Predictions of a model fitted to DFT for known or invented materials:

a BiIn(100) slab (Cmce) was studied in ML-r²SCAN+rVV10, where its vacuum work function equals 4.2 eV.

Within ML-r²SCAN+rVV10, hexagonal Yb3Si5(10-10) covered by orthorhombic SrN6(113) (remark: this method failed a lab check) is found to have an interface separation energy of 0.9 J/m^2.